Neural-network predictions for real and hypothetical materials

compound; symmetry; case; theory; remark; result
a-Ga₅₂S₂₄Te₂₄; -; -; ML-r²SCAN+rVV10; a learned potential made the glass; formation energy -0.41 eV/atom
Sr₂ZrGeO₆; No. 87; hydrogen in an interstitial position (Hᵢ); an ML model of the study of a defect (r²SCAN, against HSE06's band edges); further charges may be stable; defect's formation energy in mid-gap, under the growth that favours it 1.62 eV
C₈H₈FNO₂; No. 160; (10-11) face, from the bulk band edges; ML-HSE06; -; ionization energy 6.53 eV
RbSc5S8; C2/c; -; ML-r²SCAN; -; electron effective mass 1.14 electron masses
ScCrC₂; No. 38; (100) face; ML-r²SCAN; -; work function 2.89 eV
a-ZnO-La₂O₃-Y₂O₃ (20.1 mol% La₂O₃ and 5.7 mol% Y₂O₃, balance ZnO); -; -; ML-r²SCAN+rVV10; a learned potential made the glass; Young's modulus 82 GPa
NiCoMgMo4B7N7Se2S6Cl6; P3; -; ML-r²SCAN+rVV10; -; formation energy -1.22 eV per atom
monolayer GaS on Al(100); -; -; ML-r²SCAN+rVV10; -; unrelaxed work of separation 0.27 J/m²
a-SiO₂/a-HfO₂ (oxide layer: 50% La + 50% Yb); -; -; ML-r²SCAN; "a learned potential made the glass; this method failed a lab check; the HfO2 is largely crystalline"; threshold shift -0.468 V
LuFe₇(PO₄)₈; No. 1; (101) face, from the bulk band edges; ML-r²SCAN+U; -; ionization energy 8.36 eV
Sr4TaSnTe8; Immm; -; ML-r²SCAN; -; estimated band gap 0.00 eV
CuInGe₂P₄; No. 82; -; ML-r²SCAN; -; formation energy -0.18 eV per atom
Fe₂Ni₄Rh; No. 147; -; ML-r²SCAN; -; formation energy -0.07 eV per atom
Li2MgGeH14C24; P-1; Li on Mg's site; ML-r²SCAN with HSE06 band edges; further charges may be stable; transition level above valence band (0/-1) 1.01 eV
Lu₉Sc₃Fe₄C₁₂; No. 38; -; ML-r²SCAN; -; formation energy -0.44 eV per atom
Ag₂MgSnTe₄; No. 121; migration of the silver vacancy, ion charge: 1, path: the easiest; ML-r²SCAN+rVV10 on a learned potential's paths; -; migration barrier 0.66 eV
Nd₂As₄O₉; No. 2; Oᵢ migration, path: the easiest; ML-HSE06 on a learned potential's paths; -; migration barrier 0.89 eV
a-ZrO₂ with a PtW overlayer, interfacial oxygen 7 nm⁻²; -; -; ML-r²SCAN; a learned potential made the glass; unrelaxed work of separation 2.67 J/m²
Rb4Sr3La3CoF21; P6322; -; ML-r²SCAN+U; -; bulk modulus 55 GPa
Pt₃Ga; No. 12; -; ML-r²SCAN; -; formation energy -0.46 eV per atom
PbNbO4; P63; (10-10) surface, from the bulk band edges; ML-r²SCAN; -; ionization energy 6.54 eV
cubic CaF₂ (111) covered by monoclinic TaTe₂ (20-1); -; -; ML-r²SCAN+rVV10 with HSE06 band edges; this method failed a lab check; electron barrier 4.75 eV
brownmillerite dicalcium aluminate; -; at 300 K; ML-r²SCAN; -; isotopically pure lattice thermal conductivity 5.5 W/(m K)
Ca₃Au/c-BN (110); -; -; ML-r²SCAN with HSE06 band edges; this method failed a lab check; electron barrier 2.03 eV
selenium in palladium at 500 K; -; -; ML-r²SCAN; -; free energy of segregation to grain boundaries -0.76 eV
amorphous Zr88Y7Fe5 oxide; -; -; ML-r²SCAN+rVV10; a learned potential made the glass; formation energy -3.63 eV/atom
ordered Zn₀.₇₅Mg₀.₂₅Te; No. 215; (100) face; an ML model of the study of adsorption in HSE06 (starting from r²SCAN's structures); -; adsorption energy of S by HSE06 0.69 eV
Li2ZnBr4; Pnma; -; ML-r²SCAN; -; formation energy -1.44 eV per atom
junction between KTa₀.₇₅Nb₀.₂₅O₃ and LaGa₀.₅Sc₀.₅O₃, pseudomorphic on Sr₀.₅Pb₀.₅SnO₃(001); -; -; an ML model of a dielectric-dependent hybrid + SOC; this method failed a lab check; electron barrier from the first layer into the second 3.00 eV
monolayer Sb₂Te₃ in contact with Rh (110); -; -; ML-r²SCAN+rVV10 with HSE06 band edges; this method failed a lab check; electron barrier -0.08 eV
Al0.4375Ga0.5625Sb/In0.0625Al0.625Ga0.3125Sb on GaSb(001); -; -; ML-HSE06 + SOC; this method failed a lab check; hole barrier from the first layer into the second 0.05 eV
a-Al₂O₃ with a Sc₃Y overlayer; -; -; ML-r²SCAN; a learned potential made the glass; unrelaxed work of separation 4.47 J/m²